Machine-learning estimates, not calculations

At the estimated r2SCAN+rVV10 level, orthorhombic Pd3S(001)/tetragonal CuInSe2(101) (remark: this method failed a lab check: work of separation) shows a work of separation of 1.57 J/m^2.
At the estimated r2SCAN+rVV10 level, cubic Ir(100)/ZrSi2-type HfGe2(010) shows a work of separation of 5.33 J/m^2.
At the estimated r2SCAN+rVV10 level, α-Ti3AlC2(0001)/hexagonal Zr5Al3C(10-10) shows a work of separation of 3.6 J/m^2.
At the estimated r2SCAN+rVV10 level, cubic Ge(110)/1:2 ordered perovskite Ba3MgNb2O9(11-20) shows a work of separation of 1.08 J/m^2.
According to estimated r2SCAN+rVV10, Pnnm PtGe2(110) on R32 Ni3S2(10-11) has a work of separation of 1.48 J/m^2.
According to estimated r2SCAN+rVV10, hexagonal YCu5(0001)/rhombohedral Ca2PI(0001) (remark: this method failed a lab check: work of separation) has a work of separation of 0.41 J/m^2.
According to estimated r2SCAN+rVV10, tetragonal PaAs2(001)/CsCl-type NdCd(111) has a work of separation of 1.84 J/m^2.
According to estimated r2SCAN+rVV10, C2/m NbTe2(20-1) on R-3 BiI3(0001) (remark: this method failed a lab check: work of separation) has a work of separation of 0.22 J/m^2.
At the estimated r2SCAN+rVV10 level, orthorhombic PdP2O6(010)/cubic PbSe(100) shows a work of separation of 0.52 J/m^2.
At the estimated r2SCAN+rVV10 level, trirutile MgSb2O6(001)/cubic ZnSe2(100) shows a work of separation of 1.28 J/m^2.
At the estimated r2SCAN+rVV10 level, Pm-3m YbPd(110) on Pm-3m LaZn(110) shows a work of separation of 2.06 J/m^2.
At the estimated r2SCAN+rVV10 level, Fd-3m LaPt2(111) on Fm-3m Al(111) shows a work of separation of 2.94 J/m^2.